ZnSTe (Te content 50%)/In0.5Ga0.5As0.3125P0.6875 heterostructure grown on GaAs(001) by ML-HSE06 + SOC (remark: this method failed a lab check) => VBO (first layer relative to the second layer) -0.1 eV
InAlAs (In content 50%)/In0.9375Al0.0625As0.3125P0.6875 heterostructure grown on InP(001) by ML-HSE06 + SOC (remark: this method failed a lab check) => VBO (first layer relative to the second layer) 0.0 eV
AgCo3InMn6W (space group P-4m2) by ML-r²SCAN => formation enthalpy 0.0 eV/atom
Cd2OSe (space group I-42d), N on O's site by ML-r²SCAN with HSE06 band edges (remark: further charges may be stable) => acceptor ionization energy (0/−1) 0.7 eV
a-Si0.8Hf0.2O2–GaAs interface by ML-r²SCAN with hybrid band edges (remark: a learned potential made the glass; this method failed a lab check) => CBO (insulator relative to the semiconductor) 3.6 eV
CsLiAl2Te4 (cesium lithium aluminum telluride) (space group P1) by ML-r²SCAN+rVV10 => bulk modulus K 20 GPa
Ca3MgO12Si4 (space group Ia-3) by ML-r²SCAN => valence-band hole effective mass 8 m₀
calcium indate (space group P2_1/c), (1 2 0) face, from the bulk band edges by ML-r²SCAN => IP 6.1 eV